# Surrogate-model predictions for real and hypothetical materials (not simulated directly)

Crystal	Space group	System	Theory	Remark	Result
Cd4ZnTe5	R3m	Te vacancy, in the growth that favours it most	ML-r2SCAN with HSE06 band edges	further charges may be stable	formation energy with Fermi level in mid gap 1.50 eV
NiCo2Mg3	P-3m1, No. 164	-	ML-r2SCAN	-	plasma frequency 3.63 eV